Predictions of a model fitted to DFT for known or invented materials (not first-principles results)

the AlIrMg2 (0001) surface [P63/mmc, #194] was studied in ML-BEEF-vdW, on RPBE's structures, where its adsorption energy of C by BEEF-vdW equals 3.30 eV.

Within ML-r2SCAN, the Hf7PdO16 (021) surface [C2/c, #15] is found to have an adsorption energy of CO by r2SCAN of -1.34 eV.

Within ML-RPBE, the (100) surface of Hf4Mg4Zr3NiIr [P2] is found to have an adsorption energy of H by RPBE of -0.72 eV.

the In4Pt4Y (0001) surface [P63/mmc, #194] was studied in ML-RPBE, where its adsorption energy of C by RPBE equals 4.18 eV.

the Fe2BeB4 (112) surface [Immm, #71] was studied in an ML model of the study of adsorption in HSE06+D4 (starting from r2SCAN's structures), where its adsorption energy of OH by HSE06+D4 equals -0.98 eV.

Within ML-RPBE, the BiSc5Te4 (01-12) surface [R-3m, #166] is found to have an adsorption energy of N by RPBE of -1.41 eV.

the GaIn5 (0001) surface [P-3m1, #164] was studied in ML-RPBE, where its adsorption energy of CO by RPBE equals 0.04 eV.

Within an ML model of the study of adsorption in HSE06+D4 (starting from r2SCAN's structures), the Nb7B2 (111) surface [P4/m, #83] is found to have an adsorption energy of O by HSE06+D4 of -2.92 eV.